Learned estimates of DFT results for materials that may not exist

When C$_2$H$_4$Li$_2$Br$_2$O$_6$S (P2$_1$/c) is calculated with ML-r2SCAN+rVV10, the energy spacing of the two uppermost valence bands is 0.00 eV.
We ran ML-r²SCAN on Ca1 O2 Zn1 (Ibam) and found that its energy spacing of the two uppermost valence bands is 0.34 eV.
We ran ML-r2SCAN+rVV10 on Na1 S3 Si1 Tl1 (P$\bar{1}$) and found that its energy spacing of the two uppermost valence bands is 0.14 eV.
When Ba3CaSb2O9 (P-3m1) is calculated with ML-r²SCAN, the energy spacing of the two uppermost valence bands is 0.00 eV.